Read every value below as a machine-learned estimate of what the stated method would give, not as a calculation or measurement. Some random noise has been added.

Modelling a pair made of an interstitial platinum atom and an interstitial platinum atom (Pt_i–Pt_i) in zincblende GeSi (an ordered alloy) with ML-estimated HSE, one finds that the binding energy (positive if they attract) (between neutral defects) is 0.90 eV.
The ML-estimated HSE value of the cluster binding energy (isolated neutral vacancy and dopants minus the neutral cluster) for a complex of one vacancy and three Mg and one Ga on adjoining lattice sites in diamond-cubic germanium (Fd-3m, cubic) is 4.2 eV.
Q: What is the ML-estimated HSE binding energy for neutral defects (energy cost of separating the pair) for a complex of manganese on a lattice site and selenium on a lattice site (MnGe–SeGe) in germanium (Ge)? A: about 2.24 eV.
In ML-estimated HSE, the binding energy (positive if they attract) (between neutral defects) associated with a P–Re defect pair (PGe–ReSi) in zinc-blende Si0.5Ge0.5 (alloy with ordered site occupancy) is 1.7 eV.
Within the ML-estimated HSE approximation, the overall cluster binding energy (all species neutral, positive when more stable than the fully separated parts) for a vacancy with three P and one Al on neighbouring lattice sites in diamond cubic silicon takes the value about 6.57 eV.
For an extra Li atom between lattice sites bound to a cluster of one Bi substituted next to a vacancy in diamond-cubic germanium, the trapping energy (energy released when the neutral cluster binds one more neutral interstitial) expected from ML-estimated HSE is 1.24 eV.
For reference, the ML-estimated HSE interstitial-to-cluster binding energy for a single Fe interstitial attached to the dopant-decorated vacancy SnV in diamond cubic elemental silicon (remark: all defects neutral) is 2.8 eV.
Here the cluster binding energy (isolated neutral vacancy and dopants minus the neutral cluster) for a vacancy with two Bi on neighbouring lattice sites in diamond-cubic Ge (Fd-3m) is given by ML-estimated HSE as about 3.6 eV.
Entry for Ba on Ge's site next to interstitial Ag in diamond-cubic Ge (Fd-3m): ML-estimated HSE binding energy (positive if they attract) (between neutral defects) = about 2.31 eV.
Our ML-estimated HSE estimate of the pairing energy (positive if bound) for neutral pair from neutral constituents for Pt on a lattice site paired with Cr on a lattice site in α-germanium is 0.5 eV.
For B at the Ge position adjacent to F at the Ge position in zinc blende SiGe (alloy with ordered site occupancy), the ML-estimated HSE binding energy (positive if they attract) (between neutral defects) is 1.0 eV.
[ML-estimated HSE] The Eb (isolated defects minus complex) for neutral pair from neutral constituents for a complex of a substitutional Nb dopant and a substitutional Zr dopant (Nb(Si)–Zr(Si)) in diamond cubic Si (Fd-3m, #227) is 2.88 eV.
Property: binding energy (positive if they attract) (between neutral defects); system: substitutional Ni adjacent to substitutional Bi in germanium (Ge); ML-estimated HSE value: about 1.6 eV.
The binding energy E_b (positive if bound) for neutral pair from neutral constituents for the gallium–aluminum complex (Ga_Ge–Al_i) in zinc blende Si0.5Ge0.5 (an ordered alloy), according to ML-estimated HSE, is 1.5 eV.
In the case of a dopant-vacancy complex of composition B2BeV in diamond cubic Si (Fd-3m, #227), the total binding energy (neutral cluster relative to all its separate neutral parts, positive if bound) from ML-estimated HSE is 2.7 eV.
